Estimates, from a fitted model

# ML-estimated heat conductivity [W/(m K)]
TbCo2Sb2: 12
LiAg₃Se₂: 0.41
Ru₃H₇O₇S: 3.0
Zn₀.₉Sr₀.₁S: 2.9
tetragonal CsEuAsF [P4/nmm, #129]: 1.2
Cu₁₂Bi₄Se₁₃: 0.48
Si₀.₃₇Sn₀.₆₃: 17
Nb3PbF19: 1.0
BaFPbDySe₃: 0.79
SnPbSe₂: 1.0
BaAl2S4: 2.0
AlAgSeS: 0.67
KMnSe₂: 2.0
KMg₂V₃Ni₂O₁₂: 3.5
ScDyGe2O7: 4.2
NbReO4 [P-6m2]: 6.4
In₁.₅Y₀.₅Si₂O₇: 3.5
MgPtF₆: 3.5
Sc₀.₉₈Yb₀.₀₂BO₃: 20
KRhO₂: 7.6
K₂Na₂Li₁₂Ta₂O₁₃: 2.0
Na₀.₄H₅.₆AsNO₄: 1.0
CaLaO₂(NO₃): 1.9
Sr₃Cd₉As₈: 2.0